Machine-learning estimates, not calculations

According to ML-estimated HSE06, Te on O's site next to a vacancy of O in MgO in Fm-3m (remark: shallow levels aren't counted) has a charge-state transition level (3+/4+) referenced to the VBM of 0.52 eV.